Machine-learning estimates, not calculations

With ML-estimated HSE06 hybrid DFT, we obtain for the Cl_Si–La_Si complex in 3C-carborundum a complex binding energy (energy released on pairing) for Cl_Si⁺² + La_Si⁻¹ -> (Cl_Si-La_Si)⁺¹ of 1.51 eV. Calculations on the C_Si–Si_i complex in diamond cubic elemental silicon (space group Fd-3m) with ML-estimated HSE06 hybrid DFT yield a complex binding energy (energy released on pairing) for C_Si⁰ + Si_i⁰ -> (C_Si-Si_i)⁰ of 1.39 eV.